{"compound": "Tb₃HfV₇Ru₉O₄₅", "space_group": "P1, No. 1", "method": "ML-r²SCAN+U", "shear modulus [GPa]": 43.0}
{"compound": "La₄Ir₆O₁₉", "space_group": "I23, No. 197", "method": "ML-r2SCAN meta-GGA", "shear modulus [GPa]": 61}
{"compound": "CeScTiAl₂Pd", "space_group": "P4/nmm, No. 129", "method": "ML-r2SCAN meta-GGA", "shear modulus [GPa]": 40.1}
{"compound": "Sr₂FeCrO₅", "space_group": "Pmc2₁, No. 26", "method": "ML-r²SCAN+U", "shear modulus [GPa]": 69}
{"compound": "Ba₅Sr₂Ca₅", "space_group": "C2/m, No. 12", "method": "ML-r2SCAN meta-GGA", "shear modulus [GPa]": 6.1}
{"compound": "SrFeAsO", "space_group": "Cc, No. 9", "method": "ML-r2SCAN meta-GGA", "shear modulus [GPa]": 31.4}
{"compound": "TaIrB", "space_group": "P6̄2m, No. 189", "method": "ML-GGA-PBEsol", "shear modulus [GPa]": 150}
{"compound": "Zn₅Ga₅SbAs₄S₅", "space_group": "Pmm2, No. 25", "method": "ML-r2SCAN meta-GGA", "shear modulus [GPa]": 39.3}
{"compound": "Pt₅SnBi", "space_group": "I4/mmm, No. 139", "method": "ML-r2SCAN meta-GGA", "shear modulus [GPa]": 42.8}
{"compound": "NaMg₂ScO₄", "space_group": "R3̄m, No. 166", "method": "ML-r2SCAN meta-GGA", "shear modulus [GPa]": 93}
{"compound": "BiRh₂O₆", "space_group": "C2/c, No. 15", "method": "ML-r²SCAN+rVV10", "shear modulus [GPa]": 70}
{"compound": "Ni₂₉Sb₆Mo₂AsPt₆", "space_group": "Immm, No. 71", "method": "ML-r2SCAN meta-GGA", "shear modulus [GPa]": 74}
{"compound": "Mg8Te14W2Se7O49", "space_group": "P42/mnm", "method": "ML-r2SCAN meta-GGA", "shear modulus [GPa]": 41.2}
{"compound": "As₃PdSb₂", "space_group": "Pmc2₁, No. 26", "method": "ML-r2SCAN meta-GGA", "shear modulus [GPa]": 33.4}
{"compound": "Ba₂MnF₇", "space_group": "I4cm, No. 108", "method": "ML-r2SCAN meta-GGA", "shear modulus [GPa]": 20.3}
{"compound": "Zr25Sc3Ti3Co2N35", "space_group": "C2/m", "method": "ML-r2SCAN meta-GGA", "shear modulus [GPa]": 150}